Surrogate-model predictions

ML-r²SCAN+rVV10 run on niobium-tin(100)/niobium ditelluride (20-1) finished: W_sep = 1.87 J/m²
ML-r²SCAN+rVV10 run on Ca3PN(110)/rubidium hexachloroplatinate (100) finished: W_sep = 0.99 J/m²
ML-r²SCAN+rVV10 run on iron disulfide (100)/CZTS(100) finished: W_sep = 0.92 J/m²
ML-r²SCAN+rVV10 run on P63/mmc Ta2AlC(0001) on P-1 CaGe2O5(010) (remark: this method failed a lab check: work of separation) finished: W_sep = 2.3 J/m²
ML-r²SCAN+rVV10 run on P21/c GeS2(001) on I4/mcm CsN3(100) finished: W_sep = 0.24 J/m²
ML-r²SCAN+rVV10 run on ScPt3(111)/Co2MnSi(110) finished: W_sep = 3.89 J/m²
ML-r²SCAN+rVV10 run on Pm-3m TiRe(100) on R-3m Ba3Nb2O8(01-12) (remark: this method failed a lab check: work of separation) finished: W_sep = 1.3 J/m²
ML-r²SCAN+rVV10 run on Pm-3m LaMg(100) on P63/mmc Ti2InN(0001) finished: W_sep = 2.38 J/m²
ML-r²SCAN+rVV10 run on yttrium hexaboride (111)/Bi2Te2S(0001) (remark: this method failed a lab check: work of separation) finished: W_sep = 0.33 J/m²
ML-r²SCAN+rVV10 run on Im-3m Na(110) on R-3m PdCoO2(01-12) finished: W_sep = 1.51 J/m²
ML-r²SCAN+rVV10 run on Ba2NF(10-14)/strontium stannate (010) finished: W_sep = 2.83 J/m²
ML-r²SCAN+rVV10 run on vanadium nitride (100)/strontium dialuminate (100) (remark: this method failed a lab check: work of separation) finished: W_sep = 0.78 J/m²